Machine-learning estimates for materials that may not exist.

[ML-r2SCAN meta-GGA] monoclinic Pt6AgZn [No. 12]: elastic tensor component C11 = 318 GPa